F6 Ra1 Ru1 (P$\bar{1}$, No. 2) was studied in ML-HSE06, where its normal-incidence reflectance below the band gap equals 0.0548. Within ML-HSE06, GeBa(PO4)2 (C2/m) is found to have a normal-incidence reflectance below the band gap of 0.0607.